Surrogate-model predictions for possibly hypothetical materials (not first-principles results).

interface of MgZnO (Mg fraction 0.1875) with GaN (substrate: GaN(0001)) by ML-HSE06 + SOC (remark: this method failed a lab check) → valence-band edge of Mg0.1875Zn0.8125O above that of GaN -0.06 eV
interface of InGaAs (In fraction 0.625) with Ge (substrate: GaP0.25Sb0.75(001)) by ML-HSE06 + SOC (remark: this method failed a lab check) → valence-band edge of In0.625Ga0.375As above that of Ge -0.62 eV
interface of In0.8125Al0.1875As0.5P0.5 with GaAsSb (Sb fraction 0.3125) (substrate: InP(001)) by ML-HSE06 + SOC (remark: this method failed a lab check) → valence-band edge of In0.8125Al0.1875As0.5P0.5 above that of GaAs0.6875Sb0.3125 -0.62 eV
Zn0.1875Cd0.8125Se/InP on InP(001) by ML-HSE06 + SOC (remark: this method failed a lab check) → valence-band edge of Zn0.1875Cd0.8125Se above that of InP -0.28 eV